Machine-learning estimates, not calculations

corundum Al2O3 (#167), diffusion of interstitial molybdenum, 6+ charge state; surrogate DFT (r2SCAN); migration barrier 4.2 eV